Predictions of a model fitted to DFT for materials that may not exist (not calculations)

compound  space group  theory  m_h* [m0]
Tl2SiF5·H2O  Cmcm  ML-r2SCAN+U+rVV10  2.32
GdB6O9(OH)3  R3c  ML-DFT-r2SCAN  9.3
AlGa3Ba12Te2O24  Amm2  ML-r2SCAN+rVV10  4.0
NpInNaBr6  P-31c  ML-r2SCAN+U+rVV10  1.11
Cr2Ag2SiS6  C2/m  ML-DFT-r2SCAN  1.58
NiNS3  R-3  ML-r2SCAN+rVV10  1.93
Zn3(AsO4)2·8H2O  C2/c  ML-r2SCAN+rVV10  11.2
C8Cs2CdCl2O4  P2_1/c  ML-r2SCAN+rVV10  7.9